At the ML-HSE06 level, NaGa(NH2)4 (P2_1/c, #14) shows an estimated bandgap of 4.49 eV.

At the ML-HSE06 level, Na2PuSbTe4 (P2/m, #10) shows an estimated bandgap of 1.37 eV.

According to ML-HSE06, SbAs7S6 (Pm, #6) has an estimated bandgap of 2.34 eV.

At the ML-HSE06 level, TmZr2Pt2SbSn3 (P3m1) (remark: 4f levels left out) shows an estimated bandgap of 0.54 eV.

According to ML-HSEsol, KAcMgTeO6 (I-4, #82) has an estimated bandgap of 4.47 eV.

At the ML-GW (G₀W₀@r2SCAN) level, ZrZn4SbSeO6 (P-1, #2) shows an estimated bandgap of 1.72 eV.

At the ML-HSE06 level, Cd2GeSnAs4 (I-4) shows an estimated bandgap of 0.38 eV.

At the ML-HSE06 level, La3Ti3O8Se2 (P-1, #2) shows an estimated bandgap of 1.54 eV.

At the ML-HSE06 level, GaVO4 (P2/c) shows an estimated bandgap of 3.00 eV.

At the ML-HSE06 level, Pt2In2Te5 (C2/m) shows an estimated bandgap of 0.00 eV.

According to ML-HSE06, PbZnBr6 (lead zinc bromide) (P-31m, #162) has an estimated bandgap of 1.37 eV.

At the ML-HSE06 level, NaSrPoBr (P4/nmm, #129) shows an estimated bandgap of 2.50 eV.

According to ML-HSE06, Cs4OsF10 (cesium osmium fluoride) (C2, #5) has an estimated bandgap of 2.28 eV.

According to ML-G0W0 with spin-orbit coupling, Mg2HgBi2Se3S3 (Pm, #6) has an estimated bandgap of 1.47 eV.

At the ML-HSE06 level, Ca4NaZn3Si10O30 (P1, #1) shows an estimated bandgap of 1.83 eV.

At the ML-DD-r2SCANH with spin-orbit coupling level, Tl2CuVSe4 (thallium copper vanadium selenide) (C2, #5) shows an estimated bandgap of 1.42 eV.

According to ML-HSE06, the Hf-Pd-Ag compound HfPd6Ag (P4/mmm, #123) has an estimated bandgap of 0.00 eV.

At the ML-HSE06 level, CeZr2N4 (C2/m) shows an estimated bandgap of 1.74 eV.

According to ML-HSE06, Cs4NiAs2 (cesium nickel arsenide) (R-3m, #166) has an estimated bandgap of 1.36 eV.

At the ML-HSE06 level, the Sr-Sc-Ga-Pt compound Sr8ScGa3Pt4 (Cmcm, #63) shows an estimated bandgap of 0.00 eV.

According to ML-HSE06, MgCoBi2Te4O2 (P4_2/mbc, #135) has an estimated bandgap of 0.00 eV.

At the ML-HSE06 level, Nb2WTe6 (niobium tungsten telluride) (C2/m, #12) shows an estimated bandgap of 0.00 eV.

According to ML-HSE06, NpBr3Cl (Pmma, #51) has an estimated bandgap of 2.50 eV.

According to ML-HSE06, Nb4Ag3BiSe10 (niobium silver bismuth selenide) (R-3m, #166) has an estimated bandgap of 0.00 eV.